These calculated values have been blurred a little, so none is exact

Calculations on a pair made of Zn at the Al position and C at the Al position in α-Al2O3 [R-3c, rhombohedral] with approximate DFT-HSE06 yield a transition level ε(+3/+2) measured from the VBM of -0.03 eV.
Calculations on a pair made of a vacancy on the O sublattice and F at the O position in baddeleyite-type HfO2 with approximate DFT-HSE06 yield a transition level ε(−1/−2) measured from the VBM of 5.7 eV.